Estimates from a network trained on simulations (not simulated directly):

- PtPd2Ca8 (Cm, No. 8), neutral calcium monovacancy (V_Ca), Ca-rich: ML-r²SCAN formation enthalpy 1.1 eV
- ordered Ba0.5Ca0.5CdIn2 (Imm2, No. 44): ML-r2SCAN+rVV10 estimated band gap 0.0 eV